orthorhombic CuSe2 (010) deposited on TiO2 (101) (I4_1/amd) by ML-r²SCAN+rVV10 with HSE06 band edges (remark: this method failed a lab check) => φ_Bn 0.61 eV
orthorhombic Ni2Si (100) deposited on orthorhombic CuSbS2 (001) by ML-r²SCAN+rVV10 with HSE06 band edges (remark: this method failed a lab check) => φ_Bn 0.69 eV
cubic Au (100) deposited on rhombohedral RbErS2 (10-14), coincidence cell 2 by ML-r²SCAN+rVV10 with HSE06 band edges (remark: this method failed a lab check; 4f levels left out) => φ_Bn 1.23 eV
cubic HfC (100) deposited on tetragonal SrS2 (100) by ML-r²SCAN+rVV10 with HSE06 band edges (remark: this method failed a lab check) => φ_Bn 1.75 eV
W (111) (Im-3m) deposited on orthorhombic Al4CO4 (010) by ML-r²SCAN+rVV10 with HSE06 band edges (remark: this method failed a lab check) => φ_Bn 1.70 eV
P4/mmm TaRu(101) on R-3c InF3(01-12) by ML-r²SCAN+rVV10 with HSE06 band edges (remark: this method failed a lab check) => φ_Bn 0.33 eV
hexagonal Nb2AlC (0001) deposited on cubic MgO (100), coincidence cell 2 by ML-r²SCAN+rVV10 with HSE06 band edges (remark: this method failed a lab check) => φ_Bn 2.72 eV
hexagonal MoC (10-11) deposited on monoclinic PbTi3O7 (001) by ML-r²SCAN+rVV10 with HSE06 band edges (remark: this method failed a lab check) => φ_Bn 0.69 eV
cubic Al (111) deposited on trigonal Nd2O2Se (01-11) by ML-r²SCAN+rVV10 with HSE06 band edges (remark: this method failed a lab check; 4f levels left out) => φ_Bn 0.84 eV
cubic NdCd (110) deposited on tetragonal BaCu2O2 (100) by ML-r²SCAN+rVV10 with HSE06 band edges (remark: this method failed a lab check; 4f levels left out) => φ_Bn 0.31 eV
monoclinic Co2Al9 (101) deposited on monoclinic Ga2O3 (100) by ML-r²SCAN+rVV10 with HSE06 band edges (remark: this method failed a lab check) => φ_Bn 0.02 eV
cubic Cu (110) deposited on hexagonal BaAgSb (0001), coincidence cell 2 by ML-r²SCAN+rVV10 with HSE06 band edges (remark: this method failed a lab check) => φ_Bn 0.66 eV
tetragonal TiAl3 (112) deposited on cubic GaN (110) by ML-r²SCAN+rVV10 with HSE06 band edges (remark: this method failed a lab check) => φ_Bn 0.66 eV
cubic SrTl (100) deposited on trigonal SrMg2As2 (0001) by ML-r²SCAN+rVV10 with HSE06 band edges (remark: this method failed a lab check) => φ_Bn 0.86 eV
orthorhombic HfSi (001) deposited on cubic InAs (110) by ML-r²SCAN+rVV10 with HSE06 band edges (remark: this method failed a lab check) => φ_Bn -0.38 eV
cubic ErAs (100) deposited on cubic TmN (100) by ML-r²SCAN+rVV10 with HSE06 band edges (remark: this method failed a lab check; 4f levels left out) => φ_Bn 0.20 eV
Pm-3m HoTl(110) on R-3m BaNiF6(11-20) by ML-r²SCAN+rVV10 with HSE06 band edges (remark: this method failed a lab check; 4f levels left out) => φ_Bn 0.49 eV
I4/mcm Ta2B(101) on P-31m CdAs2O6(10-10) by ML-r²SCAN+rVV10 with HSE06 band edges (remark: this method failed a lab check) => φ_Bn 0.21 eV
Cmcm Hf3AlN(021) on Fm-3m SrS(100) by ML-r²SCAN+rVV10 with HSE06 band edges (remark: this method failed a lab check) => φ_Bn 0.27 eV
tetragonal NbP (001) deposited on tetragonal Ba3SiO5 (001) by ML-r²SCAN+rVV10 with HSE06 band edges (remark: this method failed a lab check) => φ_Bn 2.40 eV
cubic TaIr3 (100) deposited on rhombohedral CaSnF6 (11-20) by ML-r²SCAN+rVV10 with HSE06 band edges (remark: this method failed a lab check) => φ_Bn 1.25 eV
P63/mmc Ti2GaC(0001) on P42/mnm SnO2(100) by ML-r²SCAN+rVV10 with HSE06 band edges (remark: this method failed a lab check) => φ_Bn -0.56 eV
cubic LaMg3 (100) deposited on cubic MgO (100), coincidence cell 2 by ML-r²SCAN+rVV10 with HSE06 band edges (remark: this method failed a lab check) => φ_Bn 2.16 eV
cubic Nb3Pt (100) deposited on orthorhombic InS (100) by ML-r²SCAN+rVV10 with HSE06 band edges (remark: this method failed a lab check) => φ_Bn 0.21 eV
I4/mmm HfH2(101) on P21/c TaON(100) by ML-r²SCAN+rVV10 with HSE06 band edges (remark: this method failed a lab check) => φ_Bn 0.32 eV
P63/mmc AuSn(10-10) on Pmn21 Cu3PSe4(010) by ML-r²SCAN+rVV10 with HSE06 band edges (remark: this method failed a lab check) => φ_Bn 0.47 eV
cubic LaMg (100) deposited on rhombohedral Ga2O3 (0001) by ML-r²SCAN+rVV10 with HSE06 band edges (remark: this method failed a lab check) => φ_Bn 0.15 eV
monoclinic CuAl (11-2) deposited on orthorhombic LaYO3 (110), coincidence cell 4 by ML-r²SCAN+rVV10 with HSE06 band edges (remark: this method failed a lab check) => φ_Bn 2.54 eV
cubic LiTl (111) deposited on tetragonal BaAl2Te4 (100) by ML-r²SCAN+rVV10 with HSE06 band edges (remark: this method failed a lab check) => φ_Bn 0.10 eV
cubic Nb3Ge (110) deposited on cubic ZnS (110) by ML-r²SCAN+rVV10 with HSE06 band edges (remark: this method failed a lab check) => φ_Bn 1.26 eV
Pnma IrSi(011) on P3121 GeO2(10-10) by ML-r²SCAN+rVV10 with HSE06 band edges (remark: this method failed a lab check) => φ_Bn 1.64 eV
tetragonal Mn3Ga (001) deposited on tetragonal La2O2Te (103), coincidence cell 4 by ML-r²SCAN+rVV10 with HSE06 band edges (remark: this method failed a lab check) => φ_Bn 1.02 eV